Output of a DFT surrogate for real and hypothetical materials:

formula  symmetry  case  theory  remark  result
AgGaSiSe4  I-4, no. 82  -  ML-HSE06  -  high-frequency dielectric constant 6.39
C6H9N15O4  I-4, no. 82  -  ML-r2SCAN+rVV10  -  effective mass of a hole (m*_h) 12.6 m_0
monolayer BiOCl on Cu(111)  -  -  ML-r2SCAN+rVV10 with HSE06 band edges  this method failed a lab check  φ_Bn -0.25 eV
PbSn(BO3)2  R-3, no. 148  -  ML-r2SCAN+rVV10  -  E_f -2.21 eV/atom
Ra2SiSb4(102)  I-42d, no. 122  from the bulk band edges  ML-r2SCAN+rVV10  -  E_vac − E_VBM 3.89 eV
PdC10O2H10Cl6  P-1, no. 2  -  ML-r2SCAN+rVV10  -  shear modulus G 5.7 GPa
BaTeF4(100)  P2_1/c, no. 14  from the bulk band edges  ML-r2SCAN  -  E_vac − E_VBM 5.67 eV
Pt(100)/PbI2 monolayer junction  -  -  ML-r2SCAN+rVV10  -  energy per unit area to separate the interface into unrelaxed slabs 1.54 J m-2
NaGaCr2O8  C2/m, no. 12  -  ML-r2SCAN  -  high-frequency dielectric constant 3.58
SrZr0.75Sn0.25O3/LaScO3 on BaHf0.75Sn0.25O3(001)  -  -  an ML model of a dielectric-dependent hybrid + spin-orbit coupling  this method failed a lab check  CBO (LaScO3 relative to SrZr0.75Sn0.25O3) 0.38 eV
Mo(111)/WS2 monolayer junction  -  -  ML-r2SCAN+rVV10 with HSE06 band edges  this method failed a lab check  φ_Bn 0.67 eV
Pmc21 AlInN2(010) [wurtzite (10-10)] on Cmcm CsCuO(100)  -  -  ML-r2SCAN+rVV10 with HSE06 band edges  -  VBO (AlInN2 relative to CsCuO) -0.82 eV